Calculated results with some random noise added

monoclinic ZrO2 (space group P21/c), Sc on Zr's site next to Si on Zr's site
functional: approximate HSE
remark: some electrons of Sc_Zr–Si_Zr(-2) may be the host's own
E_bind (positive means attraction) for Sc_Zr (q = -1) + Si_Zr (q = -1) → (Sc_Zr-Si_Zr) (q = -2): 0.37 eV

α-quartz SiO2 (space group P3221), P on Si's site next to P on Si's site
functional: approximate HSE
remark: the host may rearrange around P_Si–P_Si(0)
E_bind (positive means attraction) for P_Si (q = -1) + P_Si (q = +1) → (P_Si-P_Si) (q = 0): 1.82 eV

diamond cubic Si (space group Fd-3m), Sn on Si's site next to Te on Si's site
functional: approximate HSE
E_bind (positive means attraction) for p-type limit, EF = Ev: 0.22 eV

baddeleyite-type hafnium(IV) oxide, vacancy-F pair (v_Hf–F_O)
functional: approximate HSE
remark: the host may rearrange around F_O–v_Hf(+1); the host may rearrange around v_Hf(0)
E_bind (positive means attraction) for F_O (q = +1) + v_Hf (q = 0) → (F_O-v_Hf) (q = +1): 0.22 eV

hafnium zirconate (space group Pc, monoclinic), W-La pair (W_Hf–La_Hf), ordered alloy phase
functional: approximate HSE
E_bind (positive means attraction) for La_Hf (q = -1) + W_Hf (q = +1) → (La_Hf-W_Hf) (q = 0): 0.35 eV

theta-Al2O3 (space group C2/m), Hf on Al's site next to N on O's site
functional: approximate HSE
E_bind (positive means attraction) for EF = Ev + Eg/2: 0.86 eV

wurtzite gallium mononitride, Be-As pair (Be_i–As_N)
functional: approximate HSE
remark: the host may rearrange around As_N–Be_i(0)
E_bind (positive means attraction) for neutral defects: 0.19 eV

zinc-blende aluminium arsenide (space group F-43m, cubic), vacancy-Si pair (v_As–Si_Al)
functional: approximate HSE
remark: Si_Al–v_As can rearrange into a lower defect
E_bind (positive means attraction) for Si_Al (q = +1) + v_As (q = -1) + e⁻ → (Si_Al-v_As) (q = -1): 0.91 eV

beta-trisilicon tetranitride, Mg-B pair (Mg_Si–B_Si)
functional: approximate HSE
E_bind (positive means attraction) for B_Si (q = 0) + Mg_Si (q = 0) → (B_Si-Mg_Si) (q = 0): 1.23 eV

beta-gallium sesquioxide (space group C2/m, monoclinic), O-Al pair (O_i–Al_Ga)
functional: approximate HSE
E_bind (positive means attraction) for Al_Ga (q = 0) + O_i (q = +1) → (Al_Ga-O_i) (q = +1): 0.31 eV

4H-carborundum, vacancy-S pair (v_Si–S_C)
functional: approximate HSE
remark: S_C–v_Si can rearrange into a lower defect; v_Si can rearrange into a lower defect
E_bind (positive means attraction) for S_C (q = +2) + v_Si (q = -2) → (S_C-v_Si) (q = 0): 4.51 eV